Formula  Theory  Remark  Formation energy [eV/atom]
amorphous Zr68Al18Sr14 oxide  ML-r²SCAN+rVV10  a learned potential made the glass  -3.56
glassy Ga18Te57Se25  ML-r²SCAN+rVV10  a learned potential made the glass  -0.15
glassy (ZnO)0.462(SnO2)0.297(ZrO2)0.215(In2O3)0.026  ML-r²SCAN+rVV10  a learned potential made the glass  -2.15
amorphous In18La13Se69  ML-r²SCAN+rVV10  a learned potential made the glass  -0.80
glassy Si22Sb78  ML-r²SCAN+rVV10  a learned potential made the glass  0.17
glassy Si44B21C23N12 (at.%, 2.721 g/cc)  ML-r²SCAN+rVV10  a learned potential made the glass  -0.01
amorphous Ta24Zn23Te53  ML-r²SCAN+rVV10  a learned potential made the glass  -0.24
glassy (Nb2O5)0.575(Bi2O3)0.189(La2O3)0.123(BaO)0.113  ML-r²SCAN+rVV10  a learned potential made the glass  -2.79